ML-r2SCAN+rVV10 with HSE06 band edges predicts that an Yb(110)/AlGaAs$_2$(100) [zincblende (110)] stack (remark: this method failed a lab check) has a barrier height Φ$_{Bn}$ of 0.83 eV.
ML-r2SCAN+rVV10 predicts that non-crystalline Si$_{79}$N$_{14}$H$_7$ (ρ = 1.783 g/cm³) (remark: a learned potential made the glass) has a formation energy of 0.14 eV per atom.